Estimated by a model fitted to DFT

estimated HSE06 gives the first-neighbour pair formed by Cl occupying one C site and an interstitial Na atom in 4H-SiC a binding energy (positive if they attract) (Cl_C(-1) + Na_i(+1) → Cl_C–Na_i(0)) of 1.14 eV.

ML-estimated HSE06 gives Br on O's site next to Mo on Hf's site in polar orthorhombic HfO2 (remark: shallow levels aren't counted) a thermodynamic charge transition level (+2/+1) from the valence band of 2.96 eV.